Machine-learning estimates, not calculations

Calculations on a complex of a native O interstitial and an As dopant on an O site in quartz (SiO2) in P3221 with ML-estimated HSE06 (remark: shallow levels aren't counted) yield a (0/-1) charge transition level above the VBM of 4.37 eV.
With ML-HSE06, we obtain for a complex of an Al vacancy defect and a Cd dopant on a La site in rhombohedral perovskite LaAlO3 (remark: shallow levels aren't counted) a (-2/-4) charge transition level above the VBM of 1.33 eV.
Calculations on Ni on Al's site next to interstitial H in α-Al2O3 in R-3c with ML-predicted HSE06 (remark: shallow levels aren't counted) yield a (+1/0) charge transition level above the VBM of 1.24 eV.
Calculations on a complex of a Ta dopant on an In site and a Mo dopant on an In site in cubic In2O3 with ML-estimated HSE06 (remark: shallow levels aren't counted) yield a (+4/+3) charge transition level above the VBM of 1.65 eV.
Calculations on C on N's site next to Zn on Si's site in β-Si3N4 in P63/m with ML-estimated HSE06 (remark: shallow levels aren't counted) yield a (+1/0) charge transition level above the VBM of 1 eV.
With ML-HSE06, we obtain for a complex of the Na interstitial and a Cl dopant on a C site in 4H-SiC (remark: shallow levels aren't counted) a (+1/0) charge transition level above the VBM of 2.27 eV.
Calculations on La on Si's site next to S on N's site in Si2N2O in Cmc21 with ML-predicted HSE06 (remark: shallow levels aren't counted) yield a (+1/0) charge transition level above the VBM of 1.06 eV.
Calculations on B on Ga's site next to interstitial Mn in wurtzite GaN in P63mc with ML-estimated HSE06 (remark: shallow levels aren't counted) yield a (+2/+1) charge transition level above the VBM of 1.51 eV.